Estimated by a model fitted to DFT

ML-HSE06 gives the nearest-neighbour configuration of the Mn interstitial and an interstitial Mn atom in wurtzite GaN (remark: shallow levels aren't counted) a ε(+3/+2) − E_V of 0.8 eV. ML-estimated HSE06 predicts that a nearest-neighbor pair of interstitial Be and a Mo atom occupying a Ga site in β-Ga2O3 (remark: shallow levels aren't counted) has a +2/0 charge-state transition energy above the VBM of 3.96 eV. ML-estimated HSE06 predicts that Fe on Hf's site next to Sc on Hf's site in baddeleyite-type HfO2 (remark: shallow levels aren't counted) has a -2/-3 thermodynamic level (from VBM) of 3.63 eV. estimated HSE06 predicts that the first-neighbour pair formed by one K atom in place of a host Si atom and a vacancy left by a missing N atom in β-Si3N4 (remark: shallow levels aren't counted) has a transition level above valence band (+2/0) of 1.17 eV. ML-estimated HSE06 gives a Cl_C substitution paired with a Be_i interstitial in 3C-SiC [F-43m] (remark: shallow levels aren't counted) a +3/+2 thermodynamic level (from VBM) of 1.39 eV. ML-HSE06 gives a nearest-neighbor pair of an O_i interstitial and a phosphorus atom occupying an oxygen site in monoclinic ZrO2 [P21/c] (remark: shallow levels aren't counted) a +3/+1 level, VBM-referenced of 2.86 eV. surrogate HSE06 predicts that a complex of Sr substituting for Si and one F atom in an interstitial position at nearest-neighbour separation in α-quartz SiO2 [P3221] (remark: shallow levels aren't counted) has a position of the +2/+1 level above the VBM of 0.28 eV. estimated HSE06 predicts that an interstitial Cu atom and substitutional Zr on the Al site on neighbouring sites in theta-Al2O3 [C2/m] (remark: shallow levels aren't counted) has a transition level above valence band (+2/+1) of 4.59 eV.